Predictions of a model fitted to DFT (not calculations):

orthorhombic AlHgO$_{20}$PZn$_7$ (space group Fmm2) by ML-r2SCAN+rVV10, averaged at 300 K => mean hole mass 3 mₑ
K<sub>3</sub>BiF<sub>3</sub>Cl<sub>3</sub> (space group R3) by ML-r2SCAN+rVV10 => hole mass 11 m_e
SnCo<sub>2</sub>Ti<sub>2</sub>O<sub>8</sub> (space group Imm2) by ML-r2SCAN+U => hole mass 7 m_e
TlBa<sub>16</sub>Cu<sub>15</sub>O<sub>24</sub> (space group Cm) by ML-r2SCAN meta-GGA => hole mass 14 m_e
BiGa2S4 (space group P4/nnc) by ML-r2SCAN+rVV10 => hole mass 2.1 m_e
CaTe3O8 (space group C2/c) by ML-r2SCAN+rVV10 => hole mass 1.8 m_e
Cs<sub>2</sub>KHfSF<sub>5</sub> (space group I4mm) by ML-r2SCAN meta-GGA => hole mass 3 m_e
RbSbBrF<sub>3</sub> (space group P-1) by ML-r2SCAN meta-GGA => hole mass 5 m_e